Estimates, from a fitted model

# ML-estimated highest zone-centre phonon frequency [cm⁻¹]; ML-estimated thermal conductivity [W/(m K)]; ML-estimated enthalpy of formation ΔH_f [eV/atom]; ML-estimated bulk modulus [GPa]
Sr2LiIO6: 740, 1.84, -2.1, 100
RbCuF3: 490, 2.03, -2.4, 49
Sr3Se: 130, 6.2, -1.1, 23
Ag2SeS3: 410, 0.51, -0.10, 31
Tb2V11CrSn2Pt2: 340, 3.86, -0.33, 150
EuNdCuSe3: 190, 1.26, -1.8, 50
La0.92Sr0.08CoO3: 670, 4.37, -2.6, 150
Ga0.9B0.1As: 500, 8.9, -0.36, 80
PtN2O: 1400, 22.6, 0.13, 65
Ge2MoAu2: 250, 8.6, -0.02, 140
K3Os2Cl11: 350, 0.93, -1.3, 16
In5I7 (Cc): 150, 0.370, -0.54, 14
Hf4Re2O: 440, 5.6, -1.1, 220
In2O: 360, 14.2, -0.9, 45
KH3O2: 3500, 2.12, -1.3, 21
NaYbW2O8: 940, 3.31, -2.7, 120
Ba2CuWSe6: 280, 0.57, -1.1, 40
Fe(GdO3)2 (P42/mnm): 780, 3.03, -2.6, 120
Cu3.8S0.2O3: 790, 2.01, -0.75, 100
Ca5Sb6Rh6: 240, 14.0, -0.8, 90
CsCdCO3F: 1500, 1.45, -1.9, 58
Tl2MnSiSe4: 430, 0.54, -0.58, 27
Cs3Bi2Br8.92I0.08: 190, 0.224, -1.4, 12